Surrogate-model predictions for materials that may not exist (not first-principles results)

a-Si62Ta27H11 (2.384 g/cm3) was studied in ML-r2SCAN+rVV10 (remark: a learned potential made the glass), where its elastic modulus (E) equals 149 GPa.
Within ML-r2SCAN+rVV10, a-Al2O3–SiO2–La2O3 (48.1 mol% Al2O3, 45 mol% SiO2, 7 mol% La2O3) (remark: a learned potential made the glass) is found to have an elastic modulus (E) of 108 GPa.
a-Si0.67B0.29Y0.04ON0.56 was studied in ML-r2SCAN+rVV10 (remark: a learned potential made the glass), where its elastic modulus (E) equals 102 GPa.
a-Ti0.79Ge0.14B0.07O0.33N1.09 was studied in ML-r2SCAN+rVV10 (remark: a learned potential made the glass), where its elastic modulus (E) equals 160 GPa.